Estimates, from a fitted model

# ML-estimated forbidden gap [eV]; ML-estimated ΔH_f [eV per atom]
SrLaNO5 is 4.1 -2.36
Eu2Se(NCl)2 is 1.8 -1.70
Ag3As0.8Sb0.2S3 (R3c) is 2.0 -0.17
CuBi1.7Nb0.3O4 (P4/ncc) is 1.8 -1.41
Al6Ga32Se21 is 1.6 -0.57
Cs0.055K1.045Pt0.83Pd0.14Bi0.97S2.96 (P2_12_12_1) is 1.2 -0.70
CsBa2P5O15 is 7.6 -2.78
Cu1.9Ag0.1SnHgSe3S is 0.71 -0.33
Pb0.9Ba0.1MoO3 is 1.0 -1.82
CuAs15 is 0.8 0.02
Sr2Zn0.29Ni0.71TeO6 is 3.8 -2.28
CaZn(SCN)4 is 4.4 -0.21
Hf0.8Cr0.2Se2 is 0.54 -1.27
Gd1.3Ho0.7Ti2S2O5 is 1.8 -3.15
Ba0.1Sr1.9Ge is 0.9 -0.58
Sc4Fe(SbTe5)2 is 0.33 -0.86
GeTl2PbSe4 is 1.2 -0.40
CuIn0.1Ga1.9S3.5 is 2.3 -0.82
KVIn2S7 is 1.8 -0.83
NbCu3Se0.06S3.94 is 2.6 -0.71
Mg2Ge0.4Si0.6S4 is 3.5 -1.29
Cr1.8Fe0.2P4Pb3O16 is 2.8 -2.24
Eu(AlSe2)2 is 2.8 -1.51
LaBeTePS is 1.1 -1.28
BaMgIn2O5 is 3.1 -2.38
Rb2CdTi0.1Se1.9O6 is 4.5 -1.52
Si0.943In0.057Se is 1.6 -0.37
Ba2Pr0.8As1.2Se5 is 1.7 -1.59
Na0.06Li0.94FeP2O7 is 2.6 -2.38
KCe2Ag3Te5 (Cmcm) is 1.1 -1.03
Ge(SO3)2 is 5.8 -1.43
V2In3Br3O8 is 2.6 -1.92